| Crystal | Symmetry | Method | Isochoric specific heat at 298 K [J/(g K)] |
|---|---|---|---|
| Sm8SnGe3O20 | P63/m | ML-r2SCAN | 0.33 |
| Co1 Li3 O8 Sn2 | P1̄ | ML-r2SCAN | 0.59 |
| Ge1 Zn1 | Pmma | ML-r2SCAN | 0.34 |
| Mg1 Mn1 S8 Sc4 | R3̄ | ML-r2SCAN | 0.61 |
| Ba1 La2 Mn1 Se5 | I4/mcm | ML-r²SCAN+rVV10 | 0.25 |
| Nb3Ag3SeS2O4 | P-1 | ML-r²SCAN+rVV10 | 0.34 |
| Au2 Ba1 S4 Sn1 | Pban | ML-r2SCAN | 0.24 |
| Cr1 Si1 Ti1 | Pnma | ML-r2SCAN | 0.50 |
| Mn1 Pd3 | I4/mmm | ML-r2SCAN | 0.26 |
| La3GeScS7 | P63 | ML-r2SCAN | 0.37 |
| Au1 Ge1 | P6₃/mmc | ML-r2SCAN | 0.18 |
| Cs1 Pr1 S3 Zn1 | Cmcm | ML-r²SCAN+rVV10 | 0.32 |